Estimates from a network trained on simulations for possibly hypothetical materials

- SrIn2SnP4 (I-42m), In and Sn on each other's sites, charge: 0: ML-r2SCAN meta-GGA energy to exchange two nearby atoms 0.3 eV
- GaTaO4 (C2/m), Ga and Ta on each other's sites, charge: 0: ML-r2SCAN meta-GGA energy to exchange two nearby atoms 1.6 eV
- CuHf5Pb3 (P6_3/mcm, #193), Cu and Pb on each other's sites, charge: 0: ML-r2SCAN meta-GGA energy to exchange two nearby atoms 1.2 eV
- OsPSc (P-62m, #189), Os and Sc on each other's sites, charge: 0: ML-r2SCAN meta-GGA energy to exchange two nearby atoms 3.6 eV
- AlInS3 (Pna2_1, #33), Al and In on each other's sites, charge: 0: ML-r2SCAN meta-GGA energy to exchange two nearby atoms 0.4 eV
- Ba3O7Ru2 (Ccce, #68), Ru and Ba on each other's sites, charge: 0: ML-r2SCAN meta-GGA energy to exchange two nearby atoms 5.4 eV
- Al2GeO5 (C2/c, #15), Ge and Al on each other's sites, charge: 0: ML-r2SCAN+U energy to exchange two nearby atoms 1.0 eV
- ordered SnTe0.5Se0.5S2 (C2/m, #12), Te and Se on each other's sites, charge: 0: ML-r2SCAN+rVV10 energy to exchange two nearby atoms -0.1 eV